Calculated results with some random noise added

zinc oxide, N-Si pair (N_O–Si_Zn) / approximate HSE06 hybrid DFT / binding energy E_b for neutral pair from neutral constituents (> 0 is attractive) 3.12 eV
α-quartz germanium dioxide, P-vacancy pair (P_Ge–V_Ge) / approximate HSE06 hybrid DFT (remark: the host may rearrange around P_Ge–v_Ge(+1); P_Ge–v_Ge can rearrange into a lower defect; v_Ge can rearrange into a lower defect) / binding energy E_b for (P_Ge-V_Ge) (q = +1) from P_Ge (q = +1) + V_Ge (q = 0) (> 0 is attractive) 1.23 eV
gallium nitride, F-S pair (F_N–S_N) / approximate HSE06 hybrid DFT / binding energy E_b for (F_N-S_N) (q = +1) from F_N (q = 0) + S_N (q = +1) (> 0 is attractive) 0.98 eV
gallium arsenide, B-Cu pair (B_Ga–Cu_Ga) / approximate HSE06 hybrid DFT / binding energy E_b for (B_Ga-Cu_Ga) (q = -1) from B_Ga (q = 0) + Cu_Ga (q = -1) (> 0 is attractive) -0.36 eV